Properties predicted by machine learning for materials that may not exist (not first-principles results).

[ML-r2SCAN] orthorhombic Na3Sc2Al2V3O15 [Cmce, No. 64] (remark: without LO-TO splitting): highest zone-center phonon frequency = 990 cm⁻¹
[ML-r2SCAN] YSb8As14H21 [P4/nmm]: resistivity at 300 K = 41.3 μΩ cm
[ML-r²SCAN+rVV10] a-Hf0.49Nb0.26B0.25O2 (remark: a learned potential made the glass): density = 6.38 g/cm³
[ML-r²SCAN+rVV10] monoclinic C13H15N3S [Cc, No. 9]: shear modulus = 4.81 GPa
[ML-PBEsol] AlCu4Ir [P-6m2], (0001) surface: surface energy = 1.74 J/m²
[ML-r²SCAN+rVV10] film of hexagonal La10Si8O3(10-10) on cubic ZnSe(111)A (remark: this method failed a lab check): work of separation = 1.39 J/m²
[ML-r2SCAN] tetragonal Nb4HfGe6Si [I-4m2, No. 119]: bulk modulus = 159 GPa
[ML-r²SCAN+U] Ba6Mn2ZnCo2PdF26 [P1]: mean electron effective mass = 21.9 electron masses
[ML-HSE06+SOC] GaSb/GaAs0.875Sb0.125 on GaAs(001) (remark: this method failed a lab check): hole barrier from the first layer into the second = 0.93 eV
[an ML model of a dielectric-dependent hybrid+SOC] NaSbO3/KTaxNb1−xO3 (x = 0.5), pseudomorphic on LaScO3(001) (remark: this method failed a lab check): hole barrier from the first layer into the second = -0.43 eV
[ML-r2SCAN] Sc5Ge4 [Pnma]: bulk modulus = 88 GPa
[ML-r2SCAN] Ti0.51B0.3Nb0.19 metallic glass (remark: a learned potential made the glass): density = 5.45 g/cm³
[ML-r²SCAN+rVV10] a-Si0.97Nb0.03Ox (remark: a learned potential made the glass): formation energy = -2.97 eV/atom
[ML-r2SCAN] amorphous tungsten yttrium oxynitride (W0.51Y0.49O0.95N0.877) (remark: a learned potential made the glass): static dielectric constant = 19.9
[ML-r2SCAN] monoclinic NaTaS5(100) surface [P21/c, No. 14]: surface energy = 0.12 J/m²
[ML-r2SCAN] tetragonal MgGa2SnN4 [P-421c, No. 114]: mean electron effective mass = 0.168 electron masses
[ML-r²SCAN with HSE06 band edges] Ta2AlC on top of AlSb(001) (remark: this method failed a lab check): electron barrier = 0.78 eV
[ML-r²SCAN, quasi-harmonic to first order] orthorhombic Co2AsO5(OH) [Pmn21, No. 31]: mean linear thermal expansion at 300 K by r2SCAN = 7.9 10⁻⁶/K
[ML-r2SCAN] Na2BaPuO6 [Fm-3m] (remark: without LO-TO splitting): highest zone-center phonon frequency = 749 cm⁻¹
[ML-HSE06] triclinic Cs6Sr2Te6PdSe(010) surface [P-1, No. 2], from the bulk band edges: ionization potential = 3.84 eV
[ML-HSE06+SOC] In0.625Al0.375As/In0.3125Al0.6875As on InP(110) (remark: this method failed a lab check): electron barrier from the first layer into the second = 0.33 eV
[ML-r²SCAN+rVV10 with HSE06 band edges] P-3m1 PtSe2(0001) on P41212 TeO2(101) (remark: this method failed a lab check): electron barrier = 2.01 eV
[ML-r²SCAN+rVV10] orthorhombic RbKThBr6 [Cmce, No. 64]: formation energy = -2.01 eV per atom
[ML-r2SCAN] Mo2C on top of CdZnTe2(110): interface energy = 1.73 J/m²